Within ML-PBE0, KVO2(OH)2 (Fdd2, No. 43) is found to have an electronic permittivity of 2.46.

Within ML-r²SCAN, the (10-10) surface of BaSF6 (R-3m) (from the bulk band edges) is found to have an ionization potential of 6.89 eV.

P4/mmm SrNb4O6(001) on Fm-3m MgO(100) was studied in ML-r2SCAN+rVV10 with HSE06 band edges (remark: this method failed a lab check), where its electron barrier equals 3.24 eV.

Within an ML model of the study of adsorption in HSE06 (starting from r2SCAN's structures), FeSi2C2N (112) (Pmn2_1, No. 31) is found to have an adsorption energy of O by HSE06 of -0.17 eV.